Machine-learning estimates, not calculations

Sn(110) [I4_1/amd]/HfRu(111) [Pm-3m]; ML-estimated r2SCAN+rVV10; work of separation (WoS): 3.89 J/m^2
AuSn(10-10) [P6_3/mmc]/NbRu(101) [P4/mmm]; ML-estimated r2SCAN+rVV10; work of separation (WoS): 2.69 J/m^2
Ti5Al2C3(0001) [R-3m]/NbBO4(100) [I4_1/amd]; ML-estimated r2SCAN+rVV10 (remark: this method failed a lab check: work of separation); work of separation (WoS): 3.63 J/m^2
TiTc(111) [Pm-3m]/ScS(100) [Fm-3m]; ML-estimated r2SCAN+rVV10; work of separation (WoS): 2.64 J/m^2
Fe4N(111) [Pm-3m]/NbSe2(0001) [P6_3/mmc]; ML-estimated r2SCAN+rVV10; work of separation (WoS): 2.16 J/m^2
ZrSiSe(001) [P4/nmm]/Tl(10-10) [P6_3/mmc]; ML-estimated r2SCAN+rVV10; work of separation (WoS): 0.57 J/m^2
TaS3(10-1) [P2_1/m]/LaSn3(100) [Pm-3m]; ML-estimated r2SCAN+rVV10; work of separation (WoS): 1.13 J/m^2
PtSe2(0001) [P-3m1]/MoO2(010) [P2_1/c]; ML-estimated r2SCAN+rVV10; work of separation (WoS): 0.31 J/m^2
BAs(111)B [F-43m]/ZnO(0001)B [P6_3mc]; ML-estimated r2SCAN+rVV10; work of separation (WoS): 2.6 J/m^2
ZnGa2O4(100) [Fd-3m]/SnO(001) [P4/nmm]; ML-estimated r2SCAN+rVV10; work of separation (WoS): 0.83 J/m^2
Mg(10-11) [P6_3/mmc]/Si3N4(10-10) [P31c]; ML-estimated r2SCAN+rVV10 (remark: this method failed a lab check: work of separation); work of separation (WoS): 2.02 J/m^2
Al(100) [Fm-3m]/LaCuO3(01-12) [R-3c]; ML-estimated r2SCAN+rVV10; work of separation (WoS): 7.21 J/m^2
R-3 Mo3Te4(10-11) on C2/c BiVO4(010); ML-estimated r2SCAN+rVV10 (remark: this method failed a lab check: work of separation); work of separation (WoS): 0.6 J/m^2
MnPt(101) [P4/mmm]/Ir(110) [Fm-3m]; ML-estimated r2SCAN+rVV10; work of separation (WoS): 4.5 J/m^2
Ti2AlC(0001) [P6_3/mmc]/Na2PtO2(011) [Immm]; ML-estimated r2SCAN+rVV10 (remark: this method failed a lab check: work of separation); work of separation (WoS): 2.38 J/m^2
Au(110) [Fm-3m]/CuAu3(110) [Pm-3m]; ML-estimated r2SCAN+rVV10; work of separation (WoS): 2.97 J/m^2